intermetallic NdRuBi in P4/nmm, #129
functional: ML-DFT-r2SCAN
wavelength (dip in reflectance): 508 nm

yttrium fluoride (YF3) in R-3c, #167
functional: ML-r²SCAN shifted to the HSE06 gap
onset of direct absorption at 10 per μm: 10.10 eV

Zr3AgGa2 in P4/mmm
functional: ML-DFT-r2SCAN
Debye temperature: 291 K

Al2As3PZn2 in C2, #5
functional: ML-DFT-r2SCAN
largest thickness coupling k2: 0.10 %